Learned estimates of DFT results for real and hypothetical materials (not calculations)

ML-DFT (r2SCAN) predicts that Al4Ge3 (space group #166) has a plasma energy ħω_p of 2.6 eV.
ML-hybrid DFT (HSE06) gives SrLaInCu3O7 (space group #9) an estimated band gap of 2.6 eV.